Properties predicted by machine learning

Task: estimate the ML-r²SCAN result for Sr4NF5 [P-42m].
Answer: hole mass 4.0 m_e

Q: What does ML-r²SCAN+rVV10, without spin-orbit coupling, averaged at 300 K, over all directions give for orthorhombic PbSc2Se4 [Pnma, No. 62]?
A: The mean hole mass is 0.79 mₑ.

Q: What does ML-r²SCAN give for triclinic Li24Nb7WO28 [P1, No. 1]?
A: The hole mass is 9.7 m_e.

Q: What does ML-r²SCAN+rVV10 give for triclinic Se8H7BF4O2Si [P-1, No. 2]?
A: The hole mass is 2.38 m_e.

Task: estimate the ML-r²SCAN+rVV10 result for orthorhombic BaTeO3 [Cmc21, No. 36].
Answer: hole mass 1.81 m_e

Q: What does ML-r²SCAN give for monoclinic Sr6Ta3Tl2InO18 [C2/m, No. 12]?
A: The hole mass is 2.09 m_e.

Task: estimate the ML-r²SCAN+rVV10 result for monoclinic Na2CaCeSe4 [P2/m, No. 10].
Answer: hole mass 1.59 m_e

Q: What does ML-r²SCAN+rVV10 give for Cr20H26Cl4F2N8P4 [P-1]?
A: The hole mass is 13.9 m_e.